# Estimates from a network trained on simulations for known or invented materials (not simulated directly)

| compound | space group | system | theory | energy to exchange two nearby atoms [eV] |
|---|---|---|---|---|
| BaPt5 | #191 | paired Ba-on-Pt and Pt-on-Ba antisites, charge: 0 | ML-r2SCAN meta-GGA | 5.5 |